Estimated by a model fitted to DFT

| Crystal | Method | Remark | Result |
|---|---|---|---|
| LiPd(0001) (P-6m2)/YSi2(10-11) (P6/mmm) | ML-r2SCAN+rVV10 | - | work of separation (WoS) 2.73 J/m^2 |
| SrS2(001) (I4/mcm)/CaO2(001) (I4/mmm) | ML-r2SCAN+rVV10 | - | work of separation (WoS) 0.32 J/m^2 |
| Ti(0001)/NiSi(210) | ML-r2SCAN+rVV10 | this method has passed no lab check, and failed one on pairs that react | interfacial cleavage energy 4.38 J/m^2 |
| Hf2Ge(112) (I4/mcm)/CaSnO3(0001) (R-3) | ML-r2SCAN+rVV10 | this method failed a lab check: work of separation | work of separation (WoS) 1.34 J/m^2 |
| P2/c ScTaO4(010) on C2/m HgCdO2(11-1) | ML-r2SCAN+rVV10 | - | work of separation (WoS) 1.19 J/m^2 |
| Cs(100) (Im-3m)/RuO2(100) (P42/mnm) | ML-r2SCAN+rVV10 | - | work of separation (WoS) 1.88 J/m^2 |
| Mo2GaC(0001) (P63/mmc)/W(110) (Im-3m) | ML-r2SCAN+rVV10 | - | work of separation (WoS) 5.84 J/m^2 |
| Sr2PdO3(001) (Immm)/Ge(110) (Fd-3m) | ML-r2SCAN+rVV10 | - | work of separation (WoS) 0.57 J/m^2 |
| P-3m1 SnS2(0001) on P-4m2 Ga2AsP(112) [zincblende (110)] | ML-r2SCAN+rVV10 | - | work of separation (WoS) 0.21 J/m^2 |
| Na(110)/corundum-type Al2O3(11−20) | ML-r2SCAN+rVV10 | this method failed a lab check: a work of adhesion's change between two substrates | interfacial cleavage energy 0.88 J/m^2 |
| Ti2InN(0001) (P63/mmc)/YCu5(10-10) (P6/mmm) | ML-r2SCAN+rVV10 | - | work of separation (WoS) 3.6 J/m^2 |
| LaCuO3(11-20) (R-3c)/BP(110) (F-43m) | ML-r2SCAN+rVV10 | this method failed a lab check: work of separation | work of separation (WoS) 2.97 J/m^2 |
| P4/mmm TaRu(101) on Fm-3m CoSi2(111) | ML-r2SCAN+rVV10 | - | work of separation (WoS) 4.16 J/m^2 |
| Fmmm Cs2P3(111) on R3m KBrO3(11-20) | ML-r2SCAN+rVV10 | - | work of separation (WoS) 0.54 J/m^2 |
| Pa(101) (I4/mmm)/CaIn2P2(0001) (P63/mmc) | ML-r2SCAN+rVV10 | this method failed a lab check: work of separation | work of separation (WoS) 2.42 J/m^2 |
| V(110) (Im-3m)/ZrRu(111) (Pm-3m) | ML-r2SCAN+rVV10 | - | work of separation (WoS) 4.72 J/m^2 |
| ZnIn2Se4(001) (I-4)/BaMoO4(001) (I41/a) | ML-r2SCAN+rVV10 | - | work of separation (WoS) 0.63 J/m^2 |
| HoTl(100) (Pm-3m)/AlInP2(112) (P-4m2) [zincblende (110)] | ML-r2SCAN+rVV10 | this method failed a lab check: work of separation | work of separation (WoS) 2.2 J/m^2 |
| Ni2B(211) (I4/mcm)/Mo3Te4(10-11) (R-3) | ML-r2SCAN+rVV10 | - | work of separation (WoS) 1.59 J/m^2 |
| Rb2O(111) (Fm-3m)/PbF2(110) (Fm-3m) | ML-r2SCAN+rVV10 | - | work of separation (WoS) 0.6 J/m^2 |
| Pm-3n V3Ge(111) on P4/mmm TiAl(001) | ML-r2SCAN+rVV10 | - | work of separation (WoS) 4.28 J/m^2 |
| Pb(001)/CoSi(001) | ML-r2SCAN+rVV10 | this method has passed no lab check, and failed one on pairs that react | interfacial cleavage energy 1.54 J/m^2 |
| Ti2AlN(0001) (P63/mmc)/Cs2TeBr6(111) (Fm-3m) | ML-r2SCAN+rVV10 | this method failed a lab check: work of separation | work of separation (WoS) 1.76 J/m^2 |
| KErS2(10-14) (R-3m)/BaNiO3(10-10) (P63/mmc) | ML-r2SCAN+rVV10 | - | work of separation (WoS) 0.63 J/m^2 |
| HoTe(100) (Fm-3m)/GaN(10-10) (P63mc) | ML-r2SCAN+rVV10 | this method failed a lab check: work of separation | work of separation (WoS) 1.37 J/m^2 |
| GaSb(110) (F-43m)/B6As(01-12) (R-3m) | ML-r2SCAN+rVV10 | - | work of separation (WoS) 1.35 J/m^2 |
| RbCl(100) (Fm-3m)/CaF2(111) (Fm-3m) | ML-r2SCAN+rVV10 | - | work of separation (WoS) 0.25 J/m^2 |
| ZrS(001) (P4/nmm)/PbTiO3(100) (P4mm) | ML-r2SCAN+rVV10 | this method failed a lab check: work of separation | work of separation (WoS) 0.83 J/m^2 |
| Co2MnGa(100) (Fm-3m)/AlInAs2(001) (P-4m2) [zincblende (100)] | ML-r2SCAN+rVV10 | this method failed a lab check: work of separation | work of separation (WoS) 2.27 J/m^2 |
| ScNiSb(110) (F-43m)/SrCuAs(10-10) (P63/mmc) | ML-r2SCAN+rVV10 | - | work of separation (WoS) 1.37 J/m^2 |
| CoGa(110) (Pm-3m)/PdTe2(0001) (P-3m1) | ML-r2SCAN+rVV10 | - | work of separation (WoS) 1.43 J/m^2 |
| Mo3Al2C(100) (P4132)/Ag2O(100) (Pn-3m) | ML-r2SCAN+rVV10 | this method failed a lab check: work of separation | work of separation (WoS) 4.2 J/m^2 |